# Approximate values from a learned model for real and hypothetical materials

* WRhNi3ZnV2 [P2_1/m]: ML-r²SCAN estimated bandgap 0.00 eV
* fcc palladium (111)/orthorhombic scandium monogermanide (111) interface: ML-r²SCAN+rVV10 (remark: this method failed a lab check) W_sep 3.84 J m-2
* amorphous Zr49La26Lu17Ti8 oxide: ML-r²SCAN+rVV10 (remark: a learned potential made the glass) density ρ 6.19 g/cm³
* V2Ta15Sb2 [P3m1]: ML-r²SCAN ΔHf -0.03 eV/atom